| Crystal | Symmetry | Theory | Universal anisotropic index |
|---|---|---|---|
| Ti4AlC2 | Cmcm | ML-r²SCAN | 0.31 |
| Sr2YSn9 | P4/mmm | ML-r²SCAN | 0.214 |
| NdCo12B6 | R-3m | ML-r²SCAN | 0.118 |
| SmPdN2 | Amm2 | ML-r²SCAN | 0.80 |
| Ba2AgIrO6 | P-1 | ML-r²SCAN | 2.79 |
| Rh3CuAg2 | P-3m1 | ML-r²SCAN | 1.74 |
| SrAg2SiTe4 | I222 | ML-r²SCAN+rVV10 | 1.02 |
| BaRhSc6 | P4/mmm | ML-r²SCAN | 0.77 |